# A fitted model's guesses for possibly hypothetical materials

compound  space group  case  theory  remark  result
monolayer PtSe2 on Pd(100)  -  -  ML-r2SCAN+rVV10 with HSE06 band edges  this method failed a lab check  electron Schottky barrier 1.12 eV
potassium barium iron oxide (KBa5Fe7O16)  I-4  Fe-on-Ba antisite defect  ML-DD-RSH-CAM  further charges may be stable  (0/−1) acceptor level above the valence band 4.33 eV
Hg2BPaO6  P21/c  -  ML-hybrid DFT (HSE06)  -  predicted band gap 3.04 eV
NbTcN4H4  Pmma  (001) surface  ML-DFT (r2SCAN)  -  VBM depth below vacuum 2.84 eV
Rh(111) on a B-terminated Mo2B(001) substrate  -  -  ML-r2SCAN+rVV10  this method failed a lab check  work of separation 5.03 J/m^2
Zr3Sc9N3O7  Immm  neutral Sc-site vacancy, Sc-rich regime  ML-DFT (r2SCAN)  -  formation energy 1.38 eV
Y3P2S  Immm  -  ML-DFT (r2SCAN)  -  bulk resistivity at room temperature 15.0 μΩ cm
Ba8NiAl3  Imm2  -  ML-DFT (r2SCAN)  -  predicted band gap 0.00 eV
Sr2Pd4Zn3Ga  P-4m2  -  ML-DFT (r2SCAN)  -  incompressibility 81 GPa
amorphous P12S63Se25  -  -  ML-r2SCAN+rVV10  a learned potential made the glass  Young's modulus of elasticity 10.6 GPa
aluminum arsenide (AlAs)  F-43m  Al-site Be, at the defect's most favorable μ limit  ML-r2SCAN+rVV10 with HSE06 band edges  further charges may be stable  defect formation energy with E_F halfway between the VBM and CBM 0.11 eV
interface of InAs1−xPx (x = 0.4375) with Al0.4375Ga0.5625As0.4375Sb0.5625, coherently strained to (001)-oriented InP  -  -  ML-HSE06 + spin-orbit coupling  this method failed a lab check  conduction band offset ΔE_c (positive if lower in InAs0.5625P0.4375) 0.91 eV